Q: What does ML-HSE06 give for AsSeS2 [R3]?
A: The bandgap calculated with spin–orbit coupling (SOC) is 2.35 eV.

Q: What does ML-r2SCAN give for Ca4HfNiSn2 [R-3m]?
A: The bandgap calculated with spin–orbit coupling (SOC) is 0.00 eV.

Task: estimate the ML-r2SCAN result for La3Sc7CN [Fmm2].
Answer: bandgap calculated with spin–orbit coupling (SOC) 0.00 eV

Q: What does ML-r2SCAN give for Eu(IO3)3 [P-1]?
A: The bandgap calculated with spin–orbit coupling (SOC) is 0.48 eV.

Task: estimate the ML-r²SCAN+rVV10 result for ordered Ca3Sb0.5P1.5 [Cmc2_1].
Answer: bandgap calculated with spin–orbit coupling (SOC) 1.13 eV

Task: estimate the ML-HSE06 result for AgBS2O8 [P4/ncc].
Answer: bandgap calculated with spin–orbit coupling (SOC) 5.71 eV

Task: estimate the ML-r2SCAN result for IrPbSn [F-43m].
Answer: bandgap calculated with spin–orbit coupling (SOC) 0.00 eV

Q: What does ML-r²SCAN+U+rVV10 give for nickel molybdate [P-1]?
A: The bandgap calculated with spin–orbit coupling (SOC) is 2.90 eV.